Crystal; Functional; n-type Schottky barrier [eV]
NiAl(110) on top of LaInO3(010); ML-r²SCAN+rVV10 with HSE06 band edges; 1.55
Pt(111) on top of BaO-terminated BaZrO3(001); ML-r²SCAN+rVV10 with HSE06 band edges; 2.58
CuZn(110) on LiNbO3(11−20) (lithium niobate structure); ML-r²SCAN+rVV10 with HSE06 band edges; 0.75
Pt(111) on C(111) (diamond structure); ML-r²SCAN+rVV10 with HSE06 band edges; 3.94
Cu(111) on Sr-ended SrHfO3(101) (orthorhombic perovskite structure); ML-r²SCAN+rVV10 with HSE06 band edges; 2.64
Ru(0001) on top of SrO-terminated SrTiO3(001); ML-r²SCAN+rVV10 with HSE06 band edges; 1.31
Bi(0001) on BaWO4(001) (scheelite structure); ML-r²SCAN+rVV10 with HSE06 band edges; 2.36
Au(001) on YVO4(100) (zircon structure); ML-r²SCAN+rVV10 with HSE06 band edges; 0.66
Co(0001) on top of baddeleyite-structured HfO2(−111); ML-r²SCAN+rVV10 with HSE06 band edges; 2.09
TiAl(101) on LaPO4(001) (monazite structure); ML-r²SCAN+rVV10 with HSE06 band edges; 2.49
Fe(110) on SrSnO3(001) (orthorhombic perovskite structure); ML-r²SCAN+rVV10 with HSE06 band edges; -0.03
Ga(010) on top of MgTiO3(0001); ML-r²SCAN+rVV10 with HSE06 band edges; 2.19
W(110) on Ta3N5(011) (pseudobrookite structure); ML-r²SCAN+rVV10 with HSE06 band edges; 0.26
Pb(001) on top of CaF2(110); ML-r²SCAN+rVV10 with HSE06 band edges; 4.46
Sb(0001) on top of MgTiO3(0001); ML-r²SCAN+rVV10 with HSE06 band edges; 2.99
Sb(0001) on top of Hf-terminated SrHfO3(101); ML-r²SCAN+rVV10 with HSE06 band edges; 3.44
Pb(001) on top of rutile-structured TiO2(101); ML-r²SCAN+rVV10 with HSE06 band edges; 0.40
Cu(001) on top of ScPO4(100); ML-r²SCAN+rVV10 with HSE06 band edges; 1.96
Na(110) on top of NaTaO3(001); ML-r²SCAN+rVV10 with HSE06 band edges; -0.21
Cd(0001) on LaScO3(100) (orthorhombic perovskite structure); ML-r²SCAN+rVV10 with HSE06 band edges; 2.28
Re(0001) on top of LiYF4(101); ML-r²SCAN+rVV10 with HSE06 band edges; 4.19
CuPd(110) on top of MgO(001); ML-r²SCAN+rVV10 with HSE06 band edges; 3.85
Au(111) on top of Ca-terminated CaZrO3(010); ML-r²SCAN+rVV10 with HSE06 band edges; 3.02
Ca(001) on top of Bi2O3(010); ML-r²SCAN+rVV10 with HSE06 band edges; 0.74